Estimated by a model fitted to DFT

Compound & Theory & Remark & Result \\
\hline
cubic Fe(110) deposited on orthorhombic Cr$_3$C$_2$(100) & ML-r²SCAN+rVV10 & - & work of interfacial separation 5 J m⁻² \\
Fm-3m ErSb(100) on I4/mmm Ba2PbO4(001) & ML-r²SCAN+rVV10 & this method failed a lab check: work of separation & work of interfacial separation 1.6 J m⁻² \\
cubic ZrB$_{12}$(100) deposited on cubic ScS(100) & ML-r²SCAN+rVV10 & - & work of interfacial separation 2.4 J m⁻² \\
Nb$_2$O$_5$(110)/Be(0001) interface & ML-r²SCAN+rVV10 & this method failed a lab check: a work of adhesion's change between two substrates & work of separation (WoS) 1.1 J m⁻² \\
cubic LaSn$_3$(100) deposited on WC-type MoP(10$\bar{1}$0) & ML-r²SCAN+rVV10 & - & work of interfacial separation 2 J m⁻² \\
marcasite-type CuSe$_2$(010) deposited on hexagonal K$_3$As(10$\bar{1}$0) & ML-r²SCAN+rVV10 & this method failed a lab check: work of separation & work of interfacial separation 0.6 J m⁻² \\
body-centered tetragonal In(001) deposited on C15 ScNi$_2$(100) & ML-r²SCAN+rVV10 & - & work of interfacial separation 2.9 J m⁻² \\
rhombohedral Ge$_4$As$_2$Te$_7$(0001) deposited on cubic NaBr(110) & ML-r²SCAN+rVV10 & - & work of interfacial separation 0.2 J m⁻² \\